Within ML-r2SCAN meta-GGA, orthorhombic strontium scandium oxide (SrSc₄O₆) in Cmcm, #63 is found to have an estimated band gap of 0.00 eV. Ti3N in P6222 was studied in ML-r2SCAN meta-GGA, where its estimated band gap equals 0.00 eV. tetragonal NaAl₄O₅(OH)₃ in I4̄, #82 was studied in ML-r2SCAN meta-GGA, where its estimated band gap equals 5.36 eV. Within ML-r2SCAN+rVV10, orthorhombic Zr₃MnIn₄Si₆Te₂ in Amm2, #38 is found to have an estimated band gap of 0.00 eV. Within ML-r2SCAN meta-GGA, orthorhombic Mg₃Li₂Sn₉ intermetallic in Immm, #71 is found to have an estimated band gap of 0.00 eV. Within ML-r2SCAN meta-GGA, cubic chromium nickel carbide (Cr₄Ni₂C) in Fd3̄m, #227 is found to have an estimated band gap of 0.00 eV. Within ML-r2SCAN+rVV10, monoclinic S₄H₂CuN₂O₂ in C2/c, #15 is found to have an estimated band gap of 1.02 eV. Within ML-r2SCAN meta-GGA, orthorhombic Y₂Cu₂Tl intermetallic in Cmmm, #65 is found to have an estimated band gap of 0.00 eV. triclinic AcLaSnSbPt₂ in P1̄, #2 was studied in ML-r2SCAN+rVV10, where its estimated band gap equals 0.00 eV. Within ML-r2SCAN meta-GGA, orthorhombic BaIrGa₃ intermetallic in Imma, #74 is found to have an estimated band gap of 0.00 eV. tetragonal gold sulfide (Au₈S) in I4/mmm, #139 was studied in ML-r2SCAN meta-GGA, where its estimated band gap equals 0.00 eV. triclinic neodymium scandium oxide (Nd₇Sc₉O₂₄) in P1̄, #2 was studied in ML-r2SCAN meta-GGA (remark: 4f levels left out), where its estimated band gap equals 4.60 eV. Within ML-r2SCAN meta-GGA, orthorhombic europium tantalum oxide (Eu₂Ta₂O₇) in Cmcm, #63 is found to have an estimated band gap of 0.00 eV. Within ML-r2SCAN meta-GGA, rhombohedral manganese copper germanide (MnCu₃Ge₄) in R3, #146 is found to have an estimated band gap of 0.00 eV. monoclinic SrZrTiMoO₈ in P2/c, #13 was studied in ML-r2SCAN+U, where its estimated band gap equals 3.10 eV. Within ML-r2SCAN meta-GGA, cubic Ra₂LaAsO₆ in Fm3̄m, #225 is found to have an estimated band gap of 4.25 eV.